Rough figures, taken from calculations and perturbed at random

## monoclinic hafnium oxide (space group P2_1/c), Ba-S pair (Ba_Hf–S_O)
approximate hybrid DFT (HSE06) results
E_bind (isolated defects minus complex) for (Ba_Hf–S_O)[-2] from Ba_Hf[-2] + S_O[0]: 0.55 eV